# Values estimated by a neural network for known or invented materials

crystal; symmetry; case; theory; remark; result
amorphous Si95Hf5 oxide; -; -; ML-r2SCAN+rVV10; a learned potential made the glass; per-atom formation energy -3.00 eV per atom
HfGeAs6Se3S15; C2/c, No. 15; at 300 K; ML-r2SCAN+rVV10; -; monoisotopic lattice thermal conductivity 0.86 W/mK
Ba3Fe2O6; I4/mmm, No. 139; at 300 K; ML-r2SCAN+U; -; monoisotopic lattice thermal conductivity 4.6 W/mK
two-layer VSe2Br2; -; -; ML-r2SCAN+rVV10; this method failed a lab check; work of separation 0.229 J m-2
Ti2GePd3; C2221, No. 20; neutral palladium monovacancy, Pd-rich; ML-r²SCAN; -; E_f 1.81 eV
TlAg3Ir2S6; C2/m; -; ML-r²SCAN; without LO-TO splitting; highest Γ-point phonon frequency 379 cm⁻¹
triclinic Mg2V2O7(001) covered by cubic ScPt3(111); -; -; ML-r2SCAN+rVV10 with HSE06 band edges; this method failed a lab check; Schottky barrier height for electrons 0.53 eV
Li4Mn3HgBr3Cl9; C2/m, No. 12; -; ML-HSE; -; estimated bandgap energy 3.26 eV
VNiIr; F-43m; (331) surface; ML-r²SCAN; -; surface formation energy 2.74 J m-2
LaYSeS2; Immm, No. 71; sulfur self-interstitial; ML-r2SCAN with HSE06 band edges; further charges may be stable; (+1/0) defect level above the top of the valence band 0.29 eV
cubic BeS(110) covered by hexagonal Hf(10-10); -; -; ML-r2SCAN+rVV10; this method failed a lab check; work of separation 1.88 J m-2
amorphous Ge63Y28Si9 oxynitride with 29% N; -; -; ML-r2SCAN+rVV10; a learned potential made the glass; modulus of elasticity in tension 100 GPa
Pd(111) on Mg-ended KMgF3(001) (cubic perovskite structure); -; -; ML-r2SCAN+rVV10 with HSE06 band edges; -; Schottky barrier height for electrons 5.28 eV
Fe(110) deposited on antifluorite-structured Li2O(111); -; -; ML-r2SCAN+rVV10 with HSE06 band edges; -; Schottky barrier height for electrons 4.55 eV
CuTe2Cl; P-1; -; ML-r2SCANh; -; static k value 16.1
C6H4PbS2; P21/c, No. 14; substitutional aluminum impurity at the lead site; ML-r2SCAN+rVV10 with HSE06 band edges; further charges may be stable; (0/-1) defect level above the top of the valence band 1.86 eV